ML estimates for possibly hypothetical materials (not calculations).

With ML-r²SCAN+rVV10, we obtain for the B-terminated Mo2B(001)–Al(111) interface an equilibrium interface separation d_eq of 1.55 Å.

Calculations on the SrSnO3(001)–RuAl(110) interface with ML-r²SCAN+rVV10 yield an equilibrium interface separation d_eq of 1.29 Å.